ML-r2SCAN shifted to the HSE06 gap predicts that Rb2KPuO5 (space group P-42m) has a n (E ∥ c, λ = 589 nm) of 2.0.
ML-r2SCAN+rVV10 shifted to the HSE06 gap predicts that tetragonal Cs2GeI4 (space group No. 139) has a n (E ∥ c, λ = 589 nm) of 2.3.
ML-r2SCAN shifted to the HSE06 gap predicts that CoTaSi2O8 (space group I-4m2) has a n (E ∥ c, λ = 589 nm) of 2.3.
ML-r2SCAN shifted to the HSE06 gap gives Cu2NiSn3S8 (space group R-3m) a n (E ∥ c, λ = 589 nm) of 3.6.
ML-r2SCAN shifted to the HSE06 gap predicts that rhombohedral CaZn3C4O12 (space group No. 148) has a n (E ∥ c, λ = 589 nm) of 1.6.
ML-r2SCAN+rVV10 shifted to the HSE06 gap gives orthorhombic Sr3SbAs (space group No. 59) a n (E ∥ c, λ = 589 nm) of 3.6.
ML-r2SCAN+U+rVV10 shifted to the HSE06 gap gives monoclinic InKCl4 (space group No. 12) a n (E ∥ c, λ = 589 nm) of 1.7.
ML-r2SCAN shifted to the HSE06 gap predicts that monoclinic Mg6Te3Pb2WO20 (space group No. 9) has a n (E ∥ c, λ = 589 nm) of 2.0.
ML-r2SCAN+rVV10 shifted to the HSE06 gap predicts that rhombohedral MgLaSiBr (space group No. 166) has a n (E ∥ c, λ = 589 nm) of 4.0.
ML-r2SCAN shifted to the HSE06 gap+SOC predicts that SbAgTeO6 (space group P-31c) has a n (E ∥ c, λ = 589 nm) of 2.0.
ML-r2SCAN shifted to the HSE06 gap gives triclinic Sm2Pr6Ce3S3O15 (space group No. 1) a n (E ∥ c, λ = 589 nm) of 2.3.
ML-r2SCAN shifted to the HSE06 gap gives orthorhombic SnCdAg2Te4 (space group No. 31) a n (E ∥ c, λ = 589 nm) of 3.2.
ML-r2SCAN+rVV10 shifted to the HSE06 gap gives Cs3CdGe2Br9 (space group P-3m1) a n (E ∥ c, λ = 589 nm) of 2.5.
ML-r2SCAN+rVV10 shifted to the HSE06 gap predicts that Tl2CsI2Cl4 (space group C2/c) has a n (E ∥ c, λ = 589 nm) of 2.6.
ML-r2SCAN shifted to the HSE06 gap gives trigonal Li3ScSe3 (space group No. 162) a n (E ∥ c, λ = 589 nm) of 2.5.
ML-r2SCAN+U shifted to the HSE06 gap predicts that GeAsO4 (space group I-4) has a n (E ∥ c, λ = 589 nm) of 1.7.
ML-r2SCAN+rVV10 shifted to the HSE06 gap predicts that orthorhombic SnCa6GeSe8 (space group No. 66) has a n (E ∥ c, λ = 589 nm) of 3.0.
ML-r2SCAN+rVV10 shifted to the HSE06 gap predicts that orthorhombic TiGeTe4 (space group No. 36) has a n (E ∥ c, λ = 589 nm) of 4.4.
ML-r2SCAN shifted to the HSE06 gap predicts that tetragonal ZnCo2GeSe4 (space group No. 121) has a n (E ∥ c, λ = 589 nm) of 3.6.
ML-r2SCAN+U shifted to the HSE06 gap gives trigonal VTa2Ba3O9 (space group No. 164) a n (E ∥ c, λ = 589 nm) of 2.6.
ML-r2SCAN+rVV10 shifted to the HSE06 gap gives tetragonal LaLiOBr2 (space group No. 129) a n (E ∥ c, λ = 589 nm) of 2.0.
ML-r2SCAN shifted to the HSE06 gap predicts that tetragonal LiLa5S8 (space group No. 82) has a n (E ∥ c, λ = 589 nm) of 2.8.
ML-r2SCAN shifted to the HSE06 gap gives SrTiV2O8 (space group P-3m1) a n (E ∥ c, λ = 589 nm) of 2.1.
ML-r2SCAN+U shifted to the HSE06 gap gives hexagonal Mn3Se4O12 (space group No. 185) a n (E ∥ c, λ = 589 nm) of 2.0.
ML-r2SCAN+U shifted to the HSE06 gap predicts that PtCrSbO6 (space group P21) has a n (E ∥ c, λ = 589 nm) of 2.4.
ML-r2SCAN shifted to the HSE06 gap gives CsSmW2O8 (space group C2/c) a n (E ∥ c, λ = 589 nm) of 2.1.
ML-r2SCAN shifted to the HSE06 gap gives tetragonal IrFe2S4 (space group No. 91) a n (E ∥ c, λ = 589 nm) of 4.2.
ML-r2SCAN shifted to the HSE06 gap predicts that rhombohedral Rb3ScS3 (space group No. 148) has a n (E ∥ c, λ = 589 nm) of 2.0.
ML-r2SCAN shifted to the HSE06 gap predicts that tetragonal AlInLi2Se4 (space group No. 82) has a n (E ∥ c, λ = 589 nm) of 2.4.
ML-r2SCAN shifted to the HSE06 gap predicts that Na3Mg(NbO3)Cl4 (space group Pnma) has a n (E ∥ c, λ = 589 nm) of 1.7.
ML-r2SCAN+U shifted to the HSE06 gap predicts that orthorhombic MnHgF4 (space group No. 30) has a n (E ∥ c, λ = 589 nm) of 1.7.
ML-r2SCAN+rVV10 shifted to the HSE06 gap gives rhombohedral Te7PtO16 (space group No. 167) a n (E ∥ c, λ = 589 nm) of 2.3.